WFe intermetallic (Fd3̄m, cubic), (100) slab by ML-DFT (r2SCAN) => vacuum work function 4.09 eV
NaBiSiO₅ (Pna2₁, orthorhombic) by ML-DFT (r2SCAN) => static relative permittivity 10.6
BePd/silicon(111), with Hf segregated at the interface by ML-r2SCAN with HSE06 band edges (remark: this method failed a lab check) => Ec − EF at the interface 0.46 eV
P4₂/n Zr₃Si(100) deposited on I4₁/amd titanium dioxide (112) by ML-r2SCAN+rVV10 with HSE06 band edges (remark: this method failed a lab check) => Ec − EF at the interface 0.16 eV
Pd₂Ga intermetallic (Pnma, orthorhombic) by ML-DFT (r2SCAN) => G 44.9 GPa
In₄Se₃As (P6₃mc, hexagonal), As–Se exchange defect, charge: 0 by ML-r2SCAN+rVV10 => formation energy of a close antisite pair 0.26 eV
bilayer of ReTe₂ by ML-r2SCAN+rVV10 (remark: this method failed a lab check) => ideal work of separation 0.338 J/m^2
Ca₂Mg₂SeSO₂ (P1̄, triclinic) by ML-DFT (r2SCAN) => predicted bandgap 3.48 eV
silicon aluminum hafnium oxynitride glass (Si₀.₆₅Al₀.₂₅Hf₀.₁O₀.₃₅₆N₁.₀₁₃) by ML-r2SCAN+rVV10 (remark: a learned potential made the glass) => energy of formation from the elements -1.65 eV/atom
Ca₃Si₉B₃₆C (R3m, rhombohedral) by ML-DFT (r2SCAN) (remark: without LO-TO splitting) => highest-frequency Γ mode without LO–TO splitting 1057 cm⁻¹
Li₃Fe(O₂)₃ (P6₃22, hexagonal) by ML-hybrid DFT (HSE06) => predicted bandgap 2.44 eV
InAlAs₂/amorphous Ca₀.₉Hf₀.₁O₁.₁ interface by ML-r2SCAN with hybrid band edges (remark: a learned potential made the glass; this method failed a lab check) => conduction band lineup (Ca₀.₉Hf₀.₁O₁.₁ measured from InAlAs₂) 1.41 eV
amorphous Al59Ti25Ta13Hf3 oxide by ML-r2SCAN with HSE06's shift (remark: a learned potential made the glass; this method failed a lab check) => predicted Tauc gap 4.37 eV
P2₁/m zirconium tritelluride (001) deposited on F4̄3m zinc telluride (110) by ML-r2SCAN+rVV10 with HSE06 band edges (remark: this method failed a lab check) => Ec − EF at the interface 1.74 eV
Y₄Ir₃Pt₃Rh₇ intermetallic (Pbam, orthorhombic) by ML-DFT (r2SCAN) => predicted bandgap 0.00 eV
SrMg₄Cu₂ intermetallic (P4₂/mnm, tetragonal) by ML-DFT (r2SCAN) => plasma frequency ωp 4.88 eV
AcLuNi2HC3 (C2/m) by ML-DFT (r2SCAN) => ΔEf -0.36 eV/atom
Ca₃Pt₄TiAl₆ intermetallic (Immm, orthorhombic), (010) slab by ML-DFT (r2SCAN) => Ead of H using r²SCAN -0.67 eV
As₀.₄₇S₀.₃₄Ge₀.₁₉ glass by ML-r2SCAN+rVV10 (remark: a learned potential made the glass) => tensile modulus 25.5 GPa
ZnPtF6 (R-3), (0001) surface by ML-r2SCAN+rVV10 => valence band maximum below the vacuum level 8.68 eV
BiI2F (Immm) by ML-r2SCAN+rVV10 => hole effective mass mp* 0.85 m0
bilayer of CeOBr by ML-r2SCAN+rVV10 (remark: this method failed a lab check) => ideal work of separation 0.323 J/m^2
Bi2S3O8(SO3) (P21/c) by ML-hybrid DFT (HSE06) => predicted bandgap 4.54 eV
GeIrSe (P2₁, monoclinic), point defect N_{Se}, in the growth that favours it most by ML-r2SCAN with HSE06 band edges (remark: further charges may be stable) => formation energy for EF in the middle of the band gap 3.41 eV